| crystal | space group | functional | estimated band gap [eV] |
|---|---|---|---|
| KLaW2O8 | P-3m1 | ML-hybrid DFT (HSE06) | 6.25 |
| Nb3HfTe2AsS2 | #160 | ML-hybrid DFT (HSE06) | 0.00 |
| LiSbWMo2O8 | #36 | ML-hybrid DFT (HSE06) | 2.18 |
| Sb2TeS2 | Pnma | ML-hybrid DFT (HSE06) | 0.84 |
| Sc2Ru3SbP6O24 | #1 | ML-hybrid DFT (HSE06) | 1.41 |
| U3CaTl4O12 | #229 | ML-hybrid DFT (HSE06) | 3.15 |
| RhAsCl2 | #156 | ML-hybrid DFT (HSE06) | 2.62 |
| Ba2MnAs2O8 | #166 | ML-hybrid DFT (HSE06) | 4.42 |
| OsMnBi2O8 | #65 | ML-hybrid DFT (HSE06) | 0.00 |
| Cd2RbBr6 | #12 | ML-hybrid DFT (HSE06) | 0.85 |
| Sc2Mg2Te5 | #8 | ML-hybrid DFT (HSE06) | 1.24 |
| Al2Ca2SiO7 | #19 | ML-hybrid DFT (HSE06) | 6.26 |
| RuRh2IrGa4 | R-3m | ML-hybrid DFT (HSE06) | 0.00 |
| C2H8N8O6 | #2 | ML-hybrid DFT (HSE06) | 3.89 |
| Li2HfTeO6 | R3 | ML-hybrid DFT (HSE06) | 5.03 |
| Tl5AsW2O15 | #85 | ML-HSE06+D3 | 2.09 |
| ZnK4P2 | #166 | ML-hybrid DFT (HSE06) | 1.65 |
| TcSn23O48 | C2 | ML-PBE0 | 2.96 |
| Ni3In2Ti12Mg10N26 | #166 | ML-hybrid DFT (HSE06) | 0.11 |
| Hf4TeO11 | #2 | ML-hybrid DFT (HSE06) | 4.71 |
| Zn5Sr15TeO16 | #127 | ML-hybrid DFT (HSE06) | 0.44 |
| Rb4Cs2Ge6Se15 | #107 | ML-DD-r2SCANH with spin-orbit coupling | 3.35 |
| SnBa2Te3 | #15 | ML-hybrid DFT (HSE06) | 2.21 |
| RbFeH2As2O6 | #186 | ML-hybrid DFT (HSE06) | 3.56 |